Estimates from a network trained on simulations for possibly hypothetical materials (not simulated directly).

amorphous La0.66W0.34O2.01 by ML-r2SCAN+rVV10 (remark: a learned potential made the glass) => density 6.5 g/cm³
Ba2MgIrSb (Cmc21) by ML-r2SCAN+rVV10 (remark: without LO-TO splitting) => top optical phonon 257 cm-1
crystalline Nb3MoN4 deposited on a-ZrO2 by ML-r2SCAN meta-GGA (remark: a learned potential made the glass; this method failed a lab check) => effective work function 3.7 eV
MgPdAs (F-43m), (331) surface plane by ML-DFT (PBEsol) => surface energy 1.0 J/m2
Mn3Se2S (P-3m1) by ML-r2SCAN+rVV10 => mean electron mass 1.0 m_e
BaIrSi (P4/nmm) by ML-r2SCAN+rVV10 => plasma frequency 2.9 eV
β-Al0.5In0.5GaO3/β-Al1.25Ga0.75O3, pseudomorphic on β-Al1.5In0.5O3(010) by an ML model of a dielectric-dependent hybrid+SOC (remark: this method failed a lab check) => hole barrier from the first layer into the second 0.3 eV
Ti3RuO8 (Pmmm), O vacancy defect by ML-HSE06 hybrid DFT (remark: further charges may be stable) => transition level above valence band (+1/0) 1.8 eV
Y3Se2Si (Immm) by ML-DFT (PBEsol) => phonon-limited resistivity at 300 K 19 μΩ cm
Tm2W2Ga (P4/mbm), neutral W vacancy defect, W-rich by ML-r2SCAN meta-GGA => defect formation energy 1.7 eV
AgNiAlF6 (P-31c) by ML-HSE06 hybrid DFT => estimated band gap 4.8 eV
AgTaO3 (R-3), (10-11) surface plane, from the bulk band edges by ML-r2SCAN meta-GGA => ionization energy 6.5 eV
LaScO3/NaSbO3, pseudomorphic on LaInO3(001) by an ML model of a dielectric-dependent hybrid+SOC (remark: this method failed a lab check) => hole barrier from the first layer into the second 0.3 eV
Ca4Bi2O (I4/mmm), Ca vacancy (v(Ca)) diffusion, ion charge: 2, path: the easiest by ML-r2SCAN+rVV10 on a learned potential's paths => migration barrier 0.9 eV
Ca2SiS4 (P21/m), (001) surface, from the bulk band edges by ML-r2SCAN meta-GGA => ionization energy 4.7 eV
Sr2GeO4 (Pnma) by ML-r2SCAN meta-GGA => electronic permittivity by r2SCAN 3.0